At the ML-r2SCAN+rVV10 level, molybdenum(110) on top of 4H-type silicon carbide (112̄0) (remark: this method failed a lab check) shows a work of separation of 3.92 J/m².
At the ML-r2SCAN+rVV10 level, vanadium(110) on top of lithium aluminate (100) (remark: this method failed a lab check) shows a work of separation of 1.12 J/m².